Estimates, from a fitted model

# ML-estimated direct energy gap [electron volts]; ML-estimated bulk modulus [GPa]; ML-estimated highest phonon frequency ω_max [cm^-1]; ML-estimated formation enthalpy [eV per atom]; ML-estimated Debye temperature [kelvin]
NdTeBr = 1.96, 36.0, 170, -1.89, 179
Fe₀.₃₉V₁.₆₁O₃ (iron vanadium oxide) [R3̄c, no. 167] = 1.25, 182, 680, -2.44, 546
FeRh₂S₄ (iron rhodium sulfide) = 0.73, 102, 380, -0.52, 332
MnAl₆Cd₃Te₂S₁₂ = 3.30, 47.6, 460, -1.10, 276
Li₃SmN₂ (lithium samarium nitride) = 2.24, 84, 570, -0.94, 538
Sc2Se3 = 1.60, 56, 280, -1.91, 297
GdRb(SeS₄)₂ = 2.48, 19.3, 470, -0.72, 186
Ba₂GeCuS₄ = 2.76, 49.3, 390, -1.45, 270
Yb₃ReS₈ (ytterbium rhenium sulfide) = 0.87, 71, 390, -1.48, 247
MgP₂ (magnesium phosphide) = 2.35, 51, 480, -0.53, 412
Tl₆Te₁₀Pb = 0.54, 26.0, 160, -0.21, 121
Cs₂AgBiBr₃.₇I₂.₃ = 2.36, 21.3, 170, -1.16, 127
MgN₂ (magnesium nitride) = 3.47, 86, 1700, -0.31, 573
Gd₀.₉₇Eu₀.₀₃H₃O₃ = 5.55, 71, 3500, -2.09, 389
Ta₀.₆₁Hf₀.₅N₀.₃₉O₁.₅ = 1.53, 229, 740, -2.83, 412
Mo₀.₉₄Sb₀.₀₆S₂ = 1.67, 54, 470, -0.92, 305
La1.86Sb0.14Se3 [C2/m] = 1.80, 66, 200, -2.11, 236
K4PdP1.4Sn0.6S8 = 2.73, 20.5, 590, -0.97, 209
Bi₂Sr₃S₆ (bismuth strontium sulfide) = 1.96, 49.8, 270, -1.44, 241
CsIn₀.₈₁Sn₀.₁₉O₂ (cesium indium tin oxide) = 3.78, 64, 640, -1.80, 246
CuLaMo₂O₈ (copper lanthanum molybdenum oxide) = 2.33, 74, 890, -2.26, 324
BeGd₅O₈ (beryllium gadolinium oxide) = 5.41, 142, 780, -3.67, 392
Pb₃P₂Se₈ = 1.77, 29.6, 470, -0.34, 152
Cs₂LiBi(ICl₂)₂ = 3.39, 16.3, 290, -1.55, 142